Surrogate-model predictions for materials that may not exist (not first-principles results).

Task: estimate the ML-HSE06 on a learned potential's paths result for migration of the oxygen vacancy in SrO in Fm3̄m (ion charge: -2, path: the easiest).
Answer: diffusion barrier 1.59 eV

Q: What does ML-r²SCAN on a learned potential's paths give for migration of the tungsten vacancy in Ho₂TeW₆C₄ in R3 (path: the easiest)?
A: The diffusion barrier is 3.49 eV.

Task: estimate the ML-r²SCAN on a learned potential's paths result for migration of the zinc vacancy in Zn₂Si in Fddd (ion charge: 2, path: the easiest).
Answer: diffusion barrier 0.26 eV

Task: estimate the ML-r²SCAN on a learned potential's paths result for migration of the sodium vacancy in NaPaP₂ in R3̄m (ion charge: 2, path: the easiest).
Answer: diffusion barrier 0.83 eV

Q: What does ML-r²SCAN on a learned potential's paths give for migration of the beryllium vacancy in Be₅Ge₃ in P6₃/mcm (path: the easiest)?
A: The diffusion barrier is 0.76 eV.

Q: What does ML-HSE06 on a learned potential's paths give for Alᵢ migration in InAl₃P₄ in P4̄3m (ion charge: 3, path: the easiest)?
A: The diffusion barrier is 1.69 eV.

Task: estimate the ML-r²SCAN on a learned potential's paths result for migration of the europium vacancy in EuCo₂Au₉ in P6/mmm (path: the easiest).
Answer: diffusion barrier 2.03 eV

Task: estimate the ML-r²SCAN on a learned potential's paths result for migration of the beryllium vacancy in Be₅Nb₄O₁₅ in P3̄c1 (ion charge: 2, path: the easiest).
Answer: diffusion barrier 1.66 eV

Q: What does ML-HSE06 on a learned potential's paths give for migration of the oxygen vacancy in YCuO₂ in Pmmn (ion charge: -2, path: the easiest)?
A: The diffusion barrier is 1.04 eV.

Q: What does ML-HSE06 on a learned potential's paths give for migration of the lithium vacancy in Li₂GeSe₃ in I4̄ (ion charge: 1, path: the easiest)?
A: The diffusion barrier is 0.43 eV.

Task: estimate the ML-HSE06 on a learned potential's paths result for migration of the fluorine vacancy in Sr₄Mg(CN₂)₄F₂ in P2₁/c (ion charge: -1, path: the easiest).
Answer: diffusion barrier 1.84 eV

Q: What does ML-r²SCAN on a learned potential's paths give for migration of the tantalum vacancy in TaNbSe in P4/nmm (path: the easiest)?
A: The diffusion barrier is 2.47 eV.

Task: estimate the ML-r²SCAN+rVV10 on a learned potential's paths result for migration of the strontium vacancy in Sr₅Br₈ in C2/m (ion charge: 2, path: the easiest).
Answer: diffusion barrier 1.06 eV

Task: estimate the ML-r²SCAN+rVV10 on a learned potential's paths result for migration of the selenium vacancy in HfSe₂ in P3̄m1 (path: the easiest).
Answer: diffusion barrier 1.88 eV

Task: estimate the ML-r²SCAN on a learned potential's paths result for Al migration by the vacancy mechanism in RbAl2F7 in P2/m (charge: 1, path: the easiest).
Answer: diffusion barrier 1.87 eV

Q: What does ML-r²SCAN on a learned potential's paths give for Mg migration by the interstitial mechanism in MgTe in F-43m (charge: 2, path: the easiest)?
A: The diffusion barrier is 0.73 eV.

Task: estimate the ML-r²SCAN+rVV10 on a learned potential's paths result for migration of the gallium vacancy in GaAs in F4̄3m (ion charge: 3, path: the easiest).
Answer: diffusion barrier 1.84 eV

Q: What does ML-r²SCAN on a learned potential's paths give for migration of the oxygen vacancy in PdSO₄ in P4₂/m (ion charge: -2, path: the easiest)?
A: The diffusion barrier is 1.21 eV.

Task: estimate the ML-HSE06 on a learned potential's paths result for Inᵢ migration in Ba₂InAlO₅ in P6₃/mmc (ion charge: 2, path: the easiest).
Answer: diffusion barrier 0.59 eV

Q: What does ML-HSE06 on a learned potential's paths give for F migration by the interstitial mechanism in Fr2RbLuF6 in Fm-3m (charge: -1, path: the easiest)?
A: The diffusion barrier is 0.27 eV.

Q: What does ML-r²SCAN on a learned potential's paths give for O migration by the interstitial mechanism in Ca2As2O7 in Imma (charge: -2, path: the easiest)?
A: The diffusion barrier is 0.70 eV.

Q: What does ML-HSE06 on a learned potential's paths give for migration of the nitrogen vacancy in GaN in F4̄3m (ion charge: -3, path: the easiest)?
A: The diffusion barrier is 2.89 eV.

Task: estimate the ML-r²SCAN on a learned potential's paths result for migration of the nitrogen vacancy in Hf₈CN₇ in Fm3̄m (path: the easiest).
Answer: diffusion barrier 3.63 eV

Task: estimate the ML-HSE06 on a learned potential's paths result for migration of the lanthanum vacancy in LaTa₃O₉ in C2 (ion charge: 3, path: the easiest).
Answer: diffusion barrier 3.76 eV

Task: estimate the ML-r²SCAN on a learned potential's paths result for Pb migration by the interstitial mechanism in Pb4ZrTi3O12 in I4mm (charge: 2, path: the easiest).
Answer: diffusion barrier 0.10 eV

Task: estimate the ML-r²SCAN on a learned potential's paths result for Siᵢ migration in SiC in P2₁/c (path: the easiest).
Answer: diffusion barrier 0.82 eV

Q: What does ML-r²SCAN on a learned potential's paths give for Li migration by the interstitial mechanism in LiSrGdS3 in C2/m (charge: 2, path: the easiest)?
A: The diffusion barrier is 0.51 eV.

Q: What does ML-HSE06 on a learned potential's paths give for migration of the sulfur vacancy in Sb₂S₃ in R3̄m (ion charge: -2, path: the easiest)?
A: The diffusion barrier is 0.58 eV.

Task: estimate the ML-r²SCAN on a learned potential's paths result for migration of the sulfur vacancy in ZnS in Fm3̄m (ion charge: -2, path: the easiest).
Answer: diffusion barrier 1.13 eV

Q: What does ML-r²SCAN on a learned potential's paths give for migration of the phosphorus vacancy in CdP₄ in P1̄ (path: the easiest)?
A: The diffusion barrier is 0.58 eV.

Q: What does ML-r²SCAN on a learned potential's paths give for migration of the titanium vacancy in Sc₆Ti₃C₈ in P3̄1m (path: the easiest)?
A: The diffusion barrier is 2.53 eV.

Q: What does ML-HSE06 on a learned potential's paths give for migration of the zinc vacancy in Ca₃Hf₃ZnMoN₈ in P1̄ (ion charge: 2, path: the easiest)?
A: The diffusion barrier is 2.13 eV.